ML-r2SCAN+rVV10 with HSE06 band edges gives Ca-ended CaZrO₃(010) covered by AgMg(110) a barrier height Φ_Bn of 1.58 eV.